| crystal | space group | theory | longitudinal sound speed [km/s] |
|---|---|---|---|
| Yb2Y2B4Ru | P4/mmm | ML-r²SCAN | 4.7 |
| ordered CaGe0.5Si1.5 | Imm2 | ML-r²SCAN | 5.9 |
| Mg5In5P2 | C2/m | ML-r²SCAN | 3.9 |
| YZrMnAl3 | P63mc | ML-r²SCAN | 6.5 |
| DyZr3N2 | P2/m | ML-r²SCAN | 5.6 |
| LaFe3P2 | P63/mmc | ML-r²SCAN | 5.5 |
| Ca4YSe5 | I4/mmm | ML-r²SCAN+rVV10 | 5.2 |
| Ag4Te2SeS5 | Amm2 | ML-r²SCAN+rVV10 | 3.0 |
| Co2Ni6Zn | Immm | ML-r²SCAN | 6.0 |
| Sc13Ni36Sb2P14 | Immm | ML-r²SCAN+rVV10 | 6.4 |
| Lu3Al7In3Co | I4/mmm | ML-r²SCAN | 4.7 |
| PdCo2 | Cmcm | ML-r²SCAN | 5.4 |